Rough figures, taken from calculations and perturbed at random.

The approximate HSE06 prediction for the binding energy of the complex (positive if bound) for neutral pair from neutral constituents of oxygen-site carbon adjacent to oxygen-site carbon in α-aluminum(III) oxide (remark: a level of C_O–C_O may be missing) is 3.7 eV.
Here the minimum energy found with respect to the nearest pair for charge -1 and defect–defect distance 4.45 Å for F on O's site next to Mg on Hf's site in HfZrO4 (Pc, an ordered alloy) is given by approximate r2SCAN as about 0.5 eV.
The approximate r2SCAN prediction for the (-/+) CTL above the VBM of interstitial F in wurtzite GaN (P63mc) (remark: F_i can rearrange into a lower defect) is 0.63 eV.
Going by approximate r2SCAN, the metastable (-/0) CTL above the VBM for Ti on Ga's site next to a vacancy of Ga in β-Ga2O3 (C2/m) should be about 0.8 eV.
The approximate HSE06 + SOC functional places the barrier height for holes going from InP to MgS0.625Se0.375 for the InP/MgS0.625Se0.375 heterojunction grown on InP(110) at 1.40 eV.
The entry for interstitial O at the Ge/Si(111) interface (1.95×10¹⁴ per cm²) records the approximate HSE06 solute segregation energy ΔE_seg referenced to a bulk-like site in Si as about 0.0 eV.
Approximate r2SCAN with HSE06 band edges | the Si(110)/WSi2 interface, with segregated Sc (remark: this method failed its lab check) | φBn | about 0.62 eV
The entry for diffusion of the C_O-V_O complex in monoclinic hafnium(IV) oxide (P2_1/c, monoclinic, q = 0) records the approximate r2SCAN upper-bound estimate of the (1 0 0) in-plane migration energy barrier as 2.62 eV.
When In migration by the vacancy mechanism in Mo (Im-3m, bcc, on Mo's site, paired with a vacancy of Mo) is treated with approximate r2SCAN, the Eb(sol–vac) (attraction positive) is 0.7 eV.
Result for germanium-site phosphorus adjacent to a germanium vacancy in alpha-quartz germanium(IV) oxide (P3_121) (remark: the host may rearrange around P_Ge–v_Ge(+1); the host may rearrange around P_Ge–v_Ge(0); P_Ge–v_Ge can rearrange into a lower defect), approximate HSE06 level, (0/+) CTL above the VBM: 2.99 eV.
Within the approximate HSE06 approximation, the (+/2+) CTL below the CBM for an aluminum–arsenic divacancy in B3 aluminium arsenide takes the value about 2.46 eV.
